ML estimates for possibly hypothetical materials:

amorphous SiO2/HfO2 stack with an oxide layer whose cations are 75% dysprosium and 25% molybdenum / ML-r²SCAN (remark: a learned potential made the glass; this method failed a lab check; the HfO2 is largely crystalline) / shift in threshold voltage -0.290 V
NdTiNbO6 [P-31c], (0001)-oriented surface, from the bulk band edges / ML-r²SCAN (remark: 4f levels left out) / ionization potential (IP) 5.34 eV